Rough figures, taken from calculations and perturbed at random

At the approximate HSE06 level, the 1NN complex of substitutional Al on the Zn site with a single Ga atom replacing Zn in zincite (ZnO) shows a pair binding energy for a Fermi level at the valence band's top of -0.59 eV.
According to approximate HSE06, substitutional O on the As site and the B_Ga substitutional defect on neighbouring sites in zinc-blende GaAs (remark: B_Ga–O_As(-3) has rearranged away from the named sites; the host may rearrange around O_As(-1)) has an energy released by the reaction B_Ga(0) + O_As(-1) + 2 e⁻ → B_Ga–O_As(-3) of 1.22 eV.
According to approximate HSE06, a nearest-neighbor pair of hafnium substituting for lanthanum and an Al_La substitution in hexagonal La2O3 in P-3m1 (remark: the host may rearrange around Al_La–Hf_La(+2)) has a binding energy (positive if they attract) (Al_La(+1) + Hf_La(+1) → Al_La–Hf_La(+2)) of 0.15 eV.
According to approximate HSE06, the Se_S-W_Mo pair in 2H-MoS2 has a neutral binding energy of 0.19 eV.
According to approximate HSE06, a nearest-neighbor pair of a zirconium atom occupying an aluminum site and a fluorine atom occupying an oxygen site in α-Al2O3 has a binding energy (positive if they attract) (F_O(+1) + Zr_Al(-1) → F_O–Zr_Al(0)) of 0.98 eV.
At the approximate HSE06 level, the nearest-neighbour configuration of the O_i defect and Si occupying one Y site in bixbyite Y2O3 (remark: the host may rearrange around Si_Y–O_i(0)) shows a binding energy of the neutral pair of 2.93 eV.
At the approximate HSE06 level, P on In's site next to a vacancy of In in zinc-blende InP (remark: P_In–v_In(+1) can rearrange into a lower defect; P_In–v_In can rearrange into a lower defect; v_In(0) can rearrange into a lower defect; the host may rearrange around v_In(0); v_In can rearrange into a lower defect) shows a binding energy at E_F = the valence band's top of 0.51 eV.
At the approximate HSE06 level, the Ge_Al-Ti_Al complex in wurtzite AlN shows a binding energy of the neutral pair of 0.7 eV.
According to approximate HSE06, the 1NN complex of Mg on the Zr sublattice with one Y atom in place of a host Zr atom in monoclinic ZrO2 in P21/c has a binding energy with pair and constituents neutral of 0.95 eV.
At the approximate HSE06 level, an extra H atom between lattice sites as a nearest neighbour of the S_O substitutional defect in monoclinic HfO2 in P21/c (remark: a level of S_O–H_i may be missing) shows a complex binding energy with E_F at mid-gap of 0.48 eV.
At the approximate HSE06 level, a complex of a vacant Zr site and one F atom in place of a host O atom at nearest-neighbour separation in Hf0.5Zr0.5O2 in hafnia's polar orthorhombic form, with Hf and Zr in alternate (001) planes (remark: the host may rearrange around F_O–v_Zr(0); F_O–v_Zr can rearrange into a lower defect; the host may rearrange around v_Zr(-1); v_Zr can rearrange into a lower defect) shows a binding energy (attraction positive) for F_O(+1) + v_Zr(-1) → F_O–v_Zr(0) of 0.92 eV.
According to approximate HSE06, the C_Si-Co_i complex in silicon has a binding energy (positive if they attract) (between neutral defects) of 0.87 eV.
According to approximate HSE06, In substituting for Ge adjacent to the In-on-Ge substitution in germanium has a binding energy evaluated at mid-gap of -0.49 eV.
According to approximate HSE06, a complex of a Ga_Ge substitution and a hydrogen interstitial in tetragonal GeO2 has a binding energy, neutral complex from neutral partners of 3.95 eV.
According to approximate HSE06, the V_Ga defect in the first coordination shell of N substituting for P in zinc-blende GaP (remark: N_P–v_Ga can rearrange into a lower defect; v_Ga can rearrange into a lower defect) has a fixed-charge binding energy for N_P(0) + v_Ga(-2) → N_P–v_Ga(-2) of 0.13 eV.
At the approximate HSE06 level, Si occupying one Al site directly beside a single Si atom replacing Al in cubic AlAs shows a pair binding energy at total charge 0 of 0.18 eV.
According to approximate HSE06, Zn substituting for Ga and C occupying one N site side by side in wurtzite GaN (remark: the host may rearrange around C_N(+3)) has a binding energy at E_F = the valence band's top of 3.89 eV.
At the approximate HSE06 level, one In atom in place of a host Sn atom directly beside Ga at a site normally held by Sn in tetragonal rutile SnO2 shows a complex binding energy for total charge -2 of -0.41 eV.
According to approximate HSE06, As substituting for Si next to H at an interstitial site in SiGe, ordered as zinc blende (the real alloy is random) (remark: As_Si–H_i can rearrange into a lower defect) has a binding energy (attraction positive) for As_Si(+1) + H_i(+1) → As_Si–H_i(+2) of -0.17 eV.
At the approximate HSE06 level, the La-on-Hf substitution as a nearest neighbour of Si at a site normally held by Hf in hafnon, HfSiO4 shows a binding energy (positive if they attract) (La_Hf(-1) + Si_Hf(-1) → La_Hf–Si_Hf(-2)) of 0.47 eV.
At the approximate HSE06 level, Si substituting for N beside Hf at a Si site in β-Si3N4 shows a binding energy (attraction positive) for Hf_Si(0) + Si_N(0) → Hf_Si–Si_N(0) of 0.39 eV.
According to approximate HSE06, N on the C site paired with a H_i interstitial in 4H-SiC has a binding energy associated with N_C(+1) + H_i(+1) → N_C–H_i(+2) of -0.36 eV.
According to approximate HSE06, a nearest-neighbor pair of a Na interstitial and Al substituting for Si in α-quartz SiO2 has a E_B (neutral) of 7.73 eV.
At the approximate HSE06 level, a complex of phosphorus replacing a selenium atom and a missing selenium atom in bulk 2H-WSe2 shows a binding energy for P_Se(-1) + v_Se(0) → P_Se–v_Se(-1) of -0.07 eV.